# Learned estimates of DFT results for real and hypothetical materials

When the Tb<sub>6</sub>TlIn<sub>3</sub>Hg<sub>11</sub>(001) surface (Cm, No. 8) is calculated with ML-RPBE, the hydrogen adsorption energy calculated with the RPBE functional is 0.10 eV.
We ran ML-r2SCAN on the Ca<sub>2</sub>SbPt<sub>8</sub>Au<sub>2</sub>(010) surface (C2, No. 5) and found that its O adsorption energy (r2SCAN) is 0.62 eV.
When the Sr<sub>6</sub>Mg<sub>10</sub>Bi<sub>5</sub>Pd<sub>9</sub>(110) surface (Ibam, No. 72) is calculated with an ML model of the study of adsorption in HSE06 (starting from r²SCAN+rVV10's structures), the hybrid-DFT (HSE06) adsorption energy for *H is -0.41 eV.
When the Hf<sub>3</sub>V<sub>2</sub>(110) surface (I4/mmm, No. 139) is calculated with an ML model of the study of adsorption in HSE06 (starting from r²SCAN's structures), the hybrid-DFT (HSE06) adsorption energy for *O is -3.25 eV.
We ran ML-r2SCAN on the HgZnSe<sub>2</sub>(21-34) surface (R3m, No. 160) and found that its H adsorption energy (r2SCAN) is 0.85 eV.
We ran an ML model of the study of adsorption in HSE06+D4 (starting from r²SCAN's structures) on the RhPdBi<sub>6</sub>(110) surface (C2/m, No. 12) and found that its adsorption energy ΔE_H calculated with HSE06+D4 is -0.09 eV.
We ran ML-RPBE on the (101) surface of Fe2PtGa4 (I4/mmm) and found that its nitrogen adsorption energy calculated with the RPBE functional is 0.39 eV.
When the Th<sub>4</sub>Sn<sub>3</sub>S(116) surface (I4/mmm, No. 139) is calculated with ML-RPBE, the hydrogen adsorption energy calculated with the RPBE functional is -0.20 eV.
We ran an ML model of the study of adsorption in HSE06 (starting from r²SCAN's structures) on the YTi<sub>15</sub>S<sub>32</sub>(10-11) surface (R-3m, No. 166) and found that its hybrid-DFT (HSE06) adsorption energy for *H is -0.63 eV.
We ran ML-RPBE on the Y<sub>2</sub>NbN<sub>3</sub>(103) surface (P4<sub>2</sub>/mmc, No. 131) and found that its hydrogen adsorption energy calculated with the RPBE functional is -0.64 eV.
We ran ML-RPBE on the La<sub>2</sub>RhCu(001) surface (P2<sub>1</sub>/m, No. 11) and found that its nitrogen adsorption energy calculated with the RPBE functional is -0.81 eV.
When the Cd<sub>2</sub>ZnUO<sub>6</sub>(110) surface (Fm-3m, No. 225) is calculated with an ML model of the study of adsorption in HSE06 (starting from r²SCAN's structures), the OH adsorption energy (HSE06) is 1.52 eV.
When the NiB(111) surface (Cmcm, No. 63) is calculated with ML-RPBE, the hydrogen adsorption energy calculated with the RPBE functional is -0.24 eV.
When the Sr<sub>3</sub>Ti<sub>4</sub>V<sub>12</sub>GaO<sub>12</sub>(31-1) surface (Cm, No. 8) is calculated with ML-RPBE, the hydrogen adsorption energy calculated with the RPBE functional is -0.71 eV.
When the Pt<sub>2</sub>Cu(0001) surface (P-3m1, No. 164) is calculated with an ML model of the study of adsorption in HSE06 (starting from r²SCAN's structures), the CH<sub>3</sub> adsorption energy (HSE06) is 0.80 eV.
We ran ML-RPBE on the RbAg(10-17) surface (R-3m, No. 166) and found that its carbon adsorption energy calculated with the RPBE functional is 4.30 eV.